Estimated by a model fitted to DFT

We ran estimated DFT-HSE06 on B on In's site next to La on In's site in bixbyite In2O3 (space group Ia-3) and found that its Eb for B(In)^{•} + La(In)^{•} -> (B(In)–La(In))^{••} (positive means attraction) is 0.57 eV.